Every entry in this file is a machine-learned estimate of what the listed functional would return, not a calculated or measured result. Some random noise has been added.

For Cu_Zr-Re_Zr in ZrSiO4 (I41/amd), the ML-predicted HSE06 binding energy (positive if they attract) (between neutral defects) is 2.6 eV.
For the Clᵢ-S_O complex in cubic Y₂O₃ (Ia3̄), ML-predicted HSE06 gives the binding energy (positive if they attract) (between neutral defects) as 0.4 eV.
As for the (Na_i–In_Cd) defect complex in cadmium telluride (CdTe), the binding energy (positive if they attract) (between neutral defects) with ML-predicted HSE06 comes out at about 0.2 eV.
The entry for the (Mn(i)–Mg(Zn)) defect complex in zinc-blende ZnTe records the ML-predicted HSE06 pairing energy (isolated defects minus complex) for neutral defects as about 0.7 eV.
The ML-predicted HSE06 data give the defect binding energy (pair and separate parts all uncharged, positive means bound) for a vacancy left by a missing Se atom and one Sn atom in place of a host W atom in adjacent positions in the WSe2 monolayer lattice as 1.7 eV.
Estimated binding energy Eb (isolated defects minus complex) for neutral pair from neutral constituents for interstitial F next to interstitial Pd in ZrSiO4 (I41/amd) (ML-predicted HSE06): 4.3 eV.
In ML-predicted HSE06, the binding energy (positive if they attract) (between neutral defects) associated with P on Hf's site next to interstitial S in HfSiO4 (I41/amd) is about 7.03 eV.
System: interstitial Ti next to interstitial Zr in Cu2O (Pn-3m); functional: ML-predicted HSE06; E_bind (neutral pair from neutral constituents, positive if bound): 0.6 eV.
For the complex formed by the hydrogen interstitial and a vanadium atom occupying a silicon lattice site in alpha-quartz silica (P3_221), we find the ML-predicted HSE06 binding energy (positive if they attract) (between neutral defects) to be 1.1 eV.
As for a silver–zirconium defect pair (Ag_i–Zr_i) in rutile TiO2 (P42/mnm, tetragonal), the binding energy (positive if they attract) (between neutral defects) with ML-predicted HSE06 comes out at -0.20 eV.
If ML-predicted HSE06 is used for Ga on B's site next to Zn on B's site in h-BN (P63/mmc), the resulting pairing energy (> 0 is attractive) for neutral defects is 0.37 eV.
Density functional theory with ML-predicted HSE06 puts the complex binding energy for neutral defects (isolated defects minus complex) for Li on In's site next to interstitial Sc in zinc-blende InP (F-43m) at 2.9 eV.
The predicted E$_{bind}$ (neutral pair from neutral constituents, isolated defects minus complex) for a defect pair of oxygen-site arsenic and silicon-site vanadium in alpha-quartz SiO$_2$, using ML-predicted HSE06, is about 4.67 eV.
What does ML-predicted HSE06 give for the association energy (energy cost of separating the pair) for neutral defects of Mo on Hf's site next to interstitial Fe in HfO2 (Pca21)? 5.12 eV.
For the binding energy of the complex (energy released on pairing) for neutral defects for a vacancy of Sc next to Bi on Sc's site in cubic Sc2O3 (Ia-3), the ML-predicted HSE06 value is 4.3 eV.
The binding energy (positive if they attract) (between neutral defects) that ML-predicted HSE06 assigns to an O vacancy defect complexed with the C interstitial in C-type scandium sesquioxide is about 4.3 eV.
Within ML-predicted HSE06, the E_bind (energy cost of separating the pair) for neutral pair from neutral constituents for the (O(i) + O(i)) complex in zinc-blende ZnSe (F-43m) comes to 1.7 eV.
